Surrogate-model predictions

We ran surrogate r2SCAN+rVV10 on 1T-PdTe2(0001) deposited on β-ThCl4(101) (remark: this method failed a lab check: work of separation) and found that its work of separation is 0.2 J/m².
We ran surrogate r2SCAN+rVV10 on hexagonal HfB2(0001) deposited on fcc Au(111) and found that its work of separation is 4.3 J/m².
When orthorhombic Nb3B4(001) deposited on hexagonal Pd2Si(0001) is calculated with surrogate r2SCAN+rVV10, the work of separation is 4.2 J/m².
When the Ca(111)/B-terminated MgB2(0001) interface is calculated with surrogate r2SCAN+rVV10 (remark: this method has passed no lab check, and failed one on pairs that react), the work of separation is 3.5 J/m².
We ran surrogate r2SCAN+rVV10 on tetragonal ZrS(001) deposited on monoclinic NbSe3(001) and found that its work of separation is 0.6 J/m².
We ran surrogate r2SCAN+rVV10 on the CuAu(101)/B-terminated ReB2(0001) interface (remark: this method has passed no lab check, and failed one on pairs that react) and found that its work of separation is 2.1 J/m².
When tetragonal YSi2(001) deposited on orthorhombic InGaN2(100) [wurtzite (11-20)] is calculated with surrogate r2SCAN+rVV10 (remark: this method failed a lab check: work of separation), the work of separation is 2.3 J/m².
We ran surrogate r2SCAN+rVV10 on the Ta(110)/α-silicon nitride-type Si3N4(0001) interface (remark: this method failed its lab check) and found that its work of separation is 3.2 J/m².
We ran surrogate r2SCAN+rVV10 on Ti(0001) on Ni2Si(100) (Co2Si structure) (remark: this method has passed no lab check, and failed one on pairs that react) and found that its work of separation is 4.5 J/m².
We ran surrogate r2SCAN+rVV10 on β-Ta2N(11-2-1) deposited on hexagonal PdTe(10-10) and found that its work of separation is 2.3 J/m².
When hexagonal Co(10-11) deposited on cubic KCl(110) is calculated with surrogate r2SCAN+rVV10 (remark: this method failed a lab check: work of separation), the work of separation is 0.6 J/m².
We ran surrogate r2SCAN+rVV10 on the Cu(001)/B-terminated MoB2(0001) interface (remark: this method has passed no lab check, and failed one on pairs that react) and found that its work of separation is 3.4 J/m².
When B2 PrMg(100) deposited on cubic Yb(111) is calculated with surrogate r2SCAN+rVV10, the work of separation is 1.4 J/m².
When tetragonal TiGa3(101) deposited on orthorhombic K2Se3(110) is calculated with surrogate r2SCAN+rVV10 (remark: this method failed a lab check: work of separation), the work of separation is 1.3 J/m².
We ran surrogate r2SCAN+rVV10 on the Zr(0001)/Na2O(110) interface (remark: this method failed a lab check: a work of adhesion's change between two substrates) and found that its work of separation is 1.9 J/m².
When hexagonal WN(0001) deposited on monoclinic YNbO4(22-1) is calculated with surrogate r2SCAN+rVV10 (remark: this method failed a lab check: work of separation), the work of separation is 2.1 J/m².